Estimates, from a fitted model

For each compound: ML-estimated band gap [eV]; ML-estimated coefficient of linear thermal expansion [10⁻⁶ K⁻¹]; ML-estimated formation enthalpy [eV per atom]; ML-estimated compression modulus [GPa]
rhombohedral Na2Ca3Nb2S9 (R32) is 2.35 16.6 -1.62 37.2
Tl0.03Ag0.97Cl is 3.19 32.8 -0.65 42.0
HgS0.9Te0.1 is 0.87 8.1 -0.23 56
Cu1.93Cd0.98Si0.824Sn0.206Se4 is 1.67 9.5 -0.47 67
AgLa0.2Y0.8SiS4 is 3.06 10.4 -1.29 53
Na2EuCoO4 is 1.96 12.5 -2.18 98
Na0.9K0.1Br is 6.88 41.6 -1.89 19.9
Sn1.95Pb0.05SbSe2I3 is 1.45 22.5 -0.37 21.4
Sr6Zn2Ge3O6 is 1.41 14.3 -2.11 67
Na2AgSbS3 is 2.13 23.0 -0.72 25.6
AgIn3Sb2Te1.98Se0.02 is 0.28 6.8 -0.23 40.9
CuIn0.2Ga0.8Te2 is 1.23 9.6 -0.35 48.6
triclinic ordered Cs0.5Na0.5H2SClO3 (P-1) is 6.58 32.1 -1.36 15.7
Na0.0075Cu0.0025Bi2Te3 is 0.19 15.0 -0.17 33.5
PtSe1.94S0.06 is 0.94 10.9 -0.36 49.5
Sr3Bi1.06Cl0.97O0.049S0.001 is 0.58 22.6 -1.43 32.0
Ba3Gd2(AsS4)4 is 2.57 14.3 -1.18 32.3
BaFeTeF is 1.38 16.4 -2.10 48.1
Hg2GaAgTe4 is 0.33 6.6 -0.23 40.3
Cs2RbGdCl6 is 5.85 28.6 -2.46 17.4
EuZn4Se3S5 is 1.79 10.1 -0.95 54
YSi0.04P0.96Se4 is 1.95 12.5 -0.98 34.1
GaIn3Sb4 is 0.25 6.0 -0.15 48.8
Al3.8In0.2SnS7 is 3.25 9.5 -1.15 32.2